Machine-learning estimates, not calculations

monoclinic HfO2, Be_Hf-Ta_Hf associate | ML-predicted HSE | binding energy (positive if they attract) (Be_Hf(+1) + Ta_Hf(+1) → Be_Hf–Ta_Hf(+2)): 0.11 eV
α-Al2O3 in R-3c, rhombohedral, B_Al-Ge_Al associate | ML-predicted HSE | binding energy (positive if they attract) (B_Al(+1) + Ge_Al(+1) → B_Al–Ge_Al(+2)): -0.05 eV